Estimates for ideal, clean interfaces

## rhombohedral CuAlO2 (01-12) on cubic SrZrO3 (110)
ML-estimated r2SCAN+rVV10 results
W_sep: 1.55 J/m^2

## Sc5Ge3 (10-10) on ScRh3 (100)
ML-estimated r2SCAN+rVV10 results
W_sep: 4.66 J/m^2

## Ag2F (01-11) on Ti5Al2C3 (0001)
ML-estimated r2SCAN+rVV10 results
W_sep: 4.08 J/m^2

## Ta3B2 (110) on ZrB2 (10-11)
ML-estimated r2SCAN+rVV10 results
W_sep: 4.92 J/m^2